Estimated by a model fitted to DFT

| formula | symmetry | case | method | remark | result |
|---|---|---|---|---|---|
| HfZrO4 | Pc | complex of S replacing an O atom and Sc on the Hf site, an ordered alloy | surrogate HSE06 | shallow levels aren't counted | ε(+1/-1) above the valence band maximum 2.37 eV |
| wurtzite AlN | P63mc | Ta occupying one Al site as a nearest neighbour of a single Sn atom replacing Al | estimated HSE06 | shallow levels aren't counted | thermodynamic +2/+1 level above the valence band 3.27 eV |
| α-Al2O3 | - | Ni_i interstitial beside Cl at an O site | ML-HSE06 | shallow levels aren't counted | transition level above valence band (+1/0) 7.09 eV |
| wurtzite BeO | P63mc | fluorine at an oxygen site next to antimony in place of one beryllium atom | estimated HSE06 | shallow levels aren't counted | transition level for 0/-2 relative to the VBM 7.39 eV |
| diamond (C) | - | Cu on the C sublattice directly beside the Mg-on-C substitution | ML-estimated HSE06 | shallow levels aren't counted | transition level for -2/-3 relative to the VBM 5.29 eV |
| HfO2 | Pca21 | nearest-neighbor pair of a Ni_i interstitial and Sc on the Hf site | ML-HSE06 | shallow levels aren't counted | transition level above valence band (+1/0) 2.59 eV |
| quartz-type GeO2 | - | nearest-neighbor pair of Hf in place of one Ge atom and B in place of one Ge atom | ML-estimated HSE06 | shallow levels aren't counted | +1/0 ionization level above the VBM 0.79 eV |
| cubic Sc2O3 | Ia-3 | complex of a F_O substitution and interstitial Fe | ML-estimated HSE06 | shallow levels aren't counted | ε(+2/+1) above the valence band maximum 3.63 eV |